Surrogate-model predictions

## wurtzite GaN, antimony-germanium pair (Sb_Ga–Ge_Ga)
estimated HSE results
binding energy of the complex (energy cost of separating the pair) for Fermi level at the valence band maximum: -0.89 eV

## CaF2 [Fm-3m, cubic], vacancy-zinc pair (Vac_F–Zn_Ca)
surrogate HSE results
remark: shallow levels aren't counted
transition level ε(1−/0) measured from the VBM: 7.41 eV

## cubic Y2O3 [Ia-3], C on O's site next to Nb on Y's site
estimated HSE results
binding energy of the complex (energy cost of separating the pair) for Fermi level in the middle of the gap: 1.18 eV

## beta-Si3N4 [P63/m, hexagonal], yttrium-tin pair (Y_Si–Sn_Si)
ML-estimated HSE results
binding energy of the complex (energy cost of separating the pair) for Sn_Si^× + Y_Si^• ⇌ (Sn_Si–Y_Si)^•: 0.2 eV

## wurtzite AlN, vacancy-phosphorus pair (Vac_N–P_N)
estimated HSE results
remark: shallow levels aren't counted
transition level ε(2+/3+) measured from the VBM: 0.91 eV

## diamond cubic Si [Fd-3m, cubic], hafnium-gold pair (Hf_Si–Au_Si)
surrogate HSE results
remark: shallow levels aren't counted
transition level ε(0/1+) measured from the VBM: 0.22 eV

## ZrO2 [P21/c], Mg migration by the interstitial mechanism, monoclinic, charge 0
estimated HSE results
migration barrier: 2.02 eV

## sinoite (Si2N2O), nitrogen-gallium pair (N_i–Ga_Si)
ML-HSE results
remark: shallow levels aren't counted
transition level ε(1−/0) measured down from the CBM: 4.11 eV

## ordered zinc-blende InGaAs2 [P-4m2, tetragonal], migration of the ruthenium interstitial, singly positive
ML-predicted r²SCAN results
migration barrier: 0.58 eV

## monoclinic HfO2, fluorine-copper pair (F_i–Cu_i)
estimated HSE results
remark: shallow levels aren't counted
transition level ε(1+/2+) measured from the VBM: 0.99 eV

## rutile GeO2 [P42/mnm, tetragonal], titanium-lanthanum pair (Ti_Ge–La_Ge)
ML-HSE results
remark: shallow levels aren't counted
transition level ε(0/1+) measured from the VBM: 0.51 eV

## bixbyite In2O3, zinc-calcium pair (Zn_In–Ca_In)
ML-HSE results
remark: shallow levels aren't counted
transition level ε(1−/0) measured from the VBM: 1.35 eV

## α-Al2O3, tellurium-hafnium pair (Te_O–Hf_Al)
surrogate HSE results
remark: shallow levels aren't counted
transition level ε(2+/3+) measured from the VBM: 1.34 eV

## 4H-SiC [P63mc], O on C's site next to Sn on Si's site
surrogate HSE results
binding energy of the complex (energy cost of separating the pair) for neutral pair from neutral constituents: 1.14 eV

## HfZrO4 [Pc, monoclinic], carbon-nitrogen pair (C_i–N_O), ordered alloy
ML-estimated HSE results
remark: shallow levels aren't counted
transition level ε(3+/7+) measured from the VBM: 0.97 eV

## zinc-blende GaAs [F-43m, cubic], sodium-indium pair (Na_i–In_Ga)
ML-predicted HSE results
binding energy of the complex (energy cost of separating the pair) for In_Ga^× + Na_i^• ⇌ (In_Ga–Na_i)^•: 0.04 eV

## zinc-blende BN [F-43m, cubic], diffusion of boron-site yttrium via boron vacancies, triply negative
ML-r²SCAN results
migration barrier: 3.75 eV

## α-quartz SiO2 [P3221, trigonal], migration of the lutetium interstitial, triply positive
surrogate r²SCAN results
migration barrier: 0.66 eV

## B1 MgO, boron-arsenic pair (B_Mg–As_O)
estimated HSE results
binding energy of the complex (energy cost of separating the pair) for As_O′ + B_Mg′ ⇌ (As_O–B_Mg)′′: 2.12 eV

## 2H-WSe2 [P63/mmc, hexagonal], titanium-aluminum pair (Ti_W–Al_W)
ML-estimated HSE results
remark: shallow levels aren't counted
transition level ε(1−/0) measured from the VBM: 0.25 eV

## wurtzite ZnO, silicon-fluorine pair (Si_Zn–F_O)
ML-HSE results
binding energy of the complex (energy cost of separating the pair) for F_O^• + Si_Zn^•• ⇌ (F_O–Si_Zn)^•••: -1.35 eV

## zinc-blende ZnTe, yttrium-gallium pair (Y_Zn–Ga_Zn)
surrogate HSE results
binding energy of the complex (energy cost of separating the pair) for neutral pair from neutral constituents: 0.83 eV

## diamond (C), antimony-magnesium pair (Sb_C–Mg_C)
surrogate HSE results
binding energy of the complex (energy cost of separating the pair) for Mg_C^× + Sb_C^• ⇌ (Mg_C–Sb_C)^•: 4.33 eV

## diamond-cubic Ge [Fd-3m, cubic], migration of the gallium interstitial, singly negative
ML-predicted r²SCAN results
migration barrier: 0.74 eV

## α-SnO, Re on Sn's site next to Sr on Sn's site
ML-predicted HSE results
binding energy of the complex (energy cost of separating the pair) for neutral pair from neutral constituents: 0.17 eV

## BeO [P63mc], Ti migration by the interstitial mechanism, wurtzite, charge +2
surrogate HSE results
migration barrier: 1.28 eV

## InGaZnO4 [P2/m, monoclinic], zinc-calcium pair (Zn_Ga–Ca_Ga), ordered alloy
ML-HSE results
binding energy of the complex (energy cost of separating the pair) for Fermi level at the valence band maximum: 0.31 eV

## anatase TiO2 [I41/amd, tetragonal], chromium-fluorine pair (Cr_i–F_O)
ML-estimated HSE results
remark: shallow levels aren't counted
transition level ε(3+/4+) measured from the VBM: 2.03 eV

## cubic InP [F-43m, cubic], nickel-lithium pair (Ni_i–Li_In)
estimated HSE results
binding energy of the complex (energy cost of separating the pair) for Li_In′′ + Ni_i^• ⇌ (Li_In–Ni_i)′: 1.31 eV

## tetragonal SrTiO3 [I4/mcm], Cd on Sr's site next to Si on Ti's site
ML-HSE results
binding energy of the complex (energy cost of separating the pair) for Cd_Sr^× + Si_Ti^× ⇌ (Cd_Sr–Si_Ti)^×: -0.03 eV